A fitted model's guesses for known or invented materials (not calculations)

ML-r2SCAN meta-GGA run on Sb₄MnTe₇ [C2/m] (remark: without LO-TO splitting) finished: highest phonon wavenumber at q = 0 (without LO–TO splitting) = 178 cm⁻¹
ML-r2SCAN with HSE06's shift run on amorphous Si58Ba33P9 oxide (remark: a learned potential made the glass; this method failed a lab check) finished: predicted E_g (Tauc) = 6.39 eV